Estimated by a model fitted to DFT

Compound; Functional; Remark; Work of separation [J/m²]
Pb(001) on In2O3(0001) (corundum structure); ML-estimated r²SCAN+rVV10; this method failed a lab check: a work of adhesion's change between two substrates; 1
hexagonal Nb2AlC(0001) on an orthorhombic PdGe(111) substrate; ML-estimated r²SCAN+rVV10; -; 4
I4/mmm TaNi2(001) on R-3m BaTiF6(11-20); ML-estimated r²SCAN+rVV10; this method failed a lab check: work of separation; 0.6
Ba(110)–Ti-terminated Ti3AlC2(0001) interface; ML-estimated r²SCAN+rVV10; this method has passed no lab check, and failed one on pairs that react; 1.7
cubic YRh2(100) on a trigonal La2O3(01-11) substrate; ML-estimated r²SCAN+rVV10; this method failed a lab check: work of separation; 1.5
cubic Au(110) on a rhombohedral RbDyO2(10-14) substrate; ML-estimated r²SCAN+rVV10; this method failed a lab check: work of separation; 0.9
Pm-3m HoHg(110) on P42/nmc ZrO2(100); ML-estimated r²SCAN+rVV10; this method failed a lab check: work of separation; 2.3
Bi(0001) on Si-ended Mo5Si3(110) (W5Si3 structure); ML-estimated r²SCAN+rVV10; this method has passed no lab check, and failed one on pairs that react; 0.8
cubic Ti3AlN(110) on a rhombohedral LaCuO2(01-12) substrate; ML-estimated r²SCAN+rVV10; this method failed a lab check: work of separation; 2.5
tetragonal V5Si3(100) on a cubic MgPd(100) substrate; ML-estimated r²SCAN+rVV10; -; 3.8
Cmcm NbB(010) on Pnma SrH2(011); ML-estimated r²SCAN+rVV10; this method failed a lab check: work of separation; 1.9
cubic NbC(100) on a cubic ScPt3(100) substrate; ML-estimated r²SCAN+rVV10; -; 2.9
Pm-3m Sc3InN(111) on Pm-3m ZrRh3(111); ML-estimated r²SCAN+rVV10; -; 4.2
Ni(111)–B-terminated Ta2B(001) interface; ML-estimated r²SCAN+rVV10; this method has passed no lab check, and failed one on pairs that react; 4.8
cubic AlP(110) on a cubic GaN(110) substrate; ML-estimated r²SCAN+rVV10; -; 2
Co(0001)–ε-TaN-type TaN(11−20) interface; ML-estimated r²SCAN+rVV10; this method has passed no lab check, and failed one on pairs that react; 2.8
cubic MgAl2O4(110) on an orthorhombic NdScO3(001) substrate; ML-estimated r²SCAN+rVV10; -; 2.8
cubic Mg2Ge(110) on a rhombohedral ScCl3(0001) substrate; ML-estimated r²SCAN+rVV10; -; 0.2
cubic CuAu3(100) on a cubic PbTiO3(100) substrate; ML-estimated r²SCAN+rVV10; this method failed a lab check: work of separation; 1.3
tetragonal Hf2Si(211) on a tetragonal MnPd(001) substrate; ML-estimated r²SCAN+rVV10; -; 3.7
cubic IrAs3(110) on a rhombohedral GaF3(10-14) substrate; ML-estimated r²SCAN+rVV10; -; 0.8
cubic YP(100) on a hexagonal Ti2AlN(0001) substrate; ML-estimated r²SCAN+rVV10; -; 2.7
hexagonal Be(10-10) on a hexagonal Hf(10-11) substrate; ML-estimated r²SCAN+rVV10; -; 3.8
cubic Cu(100) on a HfO2(010) [Pbca] substrate; ML-estimated r²SCAN+rVV10; this method failed a lab check: work of separation; 1.5
tetragonal Gd2BiO2(001) on a cubic YbIn(111) substrate; ML-estimated r²SCAN+rVV10; -; 1.7
rhombohedral Ni3S2(01-12) on a cubic GeTe(100) substrate; ML-estimated r²SCAN+rVV10; this method failed a lab check: work of separation; 1.7
P4/mmm MnIr(110) on F-43m GaAs(111)A; ML-estimated r²SCAN+rVV10; this method failed a lab check: work of separation; 2.3
rhombohedral KPrTe2(10-14) on a hexagonal BaNiO3(11-20) substrate; ML-estimated r²SCAN+rVV10; -; 1.2
hexagonal TaGe2(0001) on a TiSi2(001) [Cmcm] substrate; ML-estimated r²SCAN+rVV10; -; 2.9
tetragonal Sn(110) on a cubic InTe(111) substrate; ML-estimated r²SCAN+rVV10; -; 0.8
rhombohedral Ti5Al2C3(0001) on a tetragonal Bi2O2Te(112) substrate; ML-estimated r²SCAN+rVV10; this method failed a lab check: work of separation; 4.4
cubic LiF(100) on a cubic TiPtGe(100) substrate; ML-estimated r²SCAN+rVV10; -; 0.4